These calculated values have been blurred a little, so none is exact.

The approximate HSE06+SOC result for the conduction-band offset (Al0.9375Ga0.0625As minus Ge) of the Ge–Al0.9375Ga0.0625As heterointerface (substrate: GaAs(110)) (remark: this method failed a lab check: barrier for electrons) is about 0.21 eV.
Within approximate HSE06+SOC, the conduction-band offset (GaP minus GaAs0.375P0.625) for GaAs0.375P0.625/GaP on GaAs0.25P0.75(001) comes to about 0.08 eV.
When the InAs0.75P0.25–InAs0.5625P0.4375 heterointerface (substrate: InAs0.5625P0.4375(001)) is treated with approximate HSE06+SOC, the conduction-band offset (InAs0.5625P0.4375 minus InAs0.75P0.25) is -0.26 eV.
When the In0.0625Ga0.9375P–Al0.375Ga0.625As0.25P0.75 heterointerface (substrate: AlAs0.125P0.875(001)) is treated with approximate HSE06+SOC, the conduction-band offset (Al0.375Ga0.625As0.25P0.75 minus In0.0625Ga0.9375P) is 0.06 eV.
